Machine-learning estimates for real and hypothetical materials:

crystal, space group, system, functional, remark, ionization potential [eV]
RbSmS2 (rubidium samarium sulfide), R-3m, "(11-26) surface, from the bulk band edges", ML-HSE06 hybrid DFT, 4f levels left out, 5.13
strontium orthostannate, Cmce, "(010) surface, from the bulk band edges", ML-r2SCAN meta-GGA, -, 4.52
AuAlS2, I-42d, "(100) surface, from the bulk band edges", ML-HSE06 hybrid DFT, -, 6.76
aluminum antimonide, P63mc, "(21-30) surface, from the bulk band edges", ML-HSE06 hybrid DFT, -, 5.09
Ag4SiSe4, I-4, "(110) surface, from the bulk band edges", ML-r2SCAN meta-GGA, -, 5.61
gallium tantalate, P2/c, "(010) surface, from the bulk band edges", ML-HSE06 hybrid DFT, -, 8.36
Si15SnGe7, C2, "(51-2) surface, from the bulk band edges", ML-HSE06 hybrid DFT, -, 4.99
Rh2Ge2O7, C2/m, "(010) surface, from the bulk band edges", ML-HSE06 hybrid DFT, -, 7.21